ZrVZn3Pd4Rh2 (#139) by ML-r²SCAN -> estimated band gap 0.00 eV
TiSiSb (#62) by ML-r²SCAN -> estimated band gap 0.00 eV